Surrogate-model predictions (not first-principles results).

Ag2BaGeS4(110)/tin dioxide (100) heterointerface; ML-r2SCAN+rVV10 with HSE06 band edges; hole barrier from Ag2BaGeS4 into SnO2: 3.13 eV
Sr2Ca2MoWO10 (#1); ML-HSE; electronic dielectric constant: 3.49
melt-quenched amorphous SiO2-B2O3-Al2O3-P2O5 (molar ratio 58.2:27:9.9:5); ML-r2SCAN+rVV10 (remark: a learned potential made the glass); per-atom formation energy: -2.78 eV/atom
Sr2GaAlSe5 (#36), Nd dopant on a Sr site (Nd_Sr); ML-HSE (remark: further charges may be stable; 4f levels left out); (+1/0) charge transition level above the VBM: 2.27 eV
Ga(010) on YVO4(100) (zircon structure); ML-r2SCAN+rVV10 (remark: this method failed a lab check); reversible work per unit area to separate the interface into two free surfaces: 0.63 J/m2
Sr2In2GaFe15Co6 (Immm); ML-r²SCAN; Drude plasma frequency: 3.53 eV
Cu6TaNbS8 (P-4m2), (102) surface; ML-r²SCAN; E_vac − E_VBM: 4.95 eV
LiCaBS3(10-1) (#14); ML-r²SCAN; E_vac − E_VBM: 5.55 eV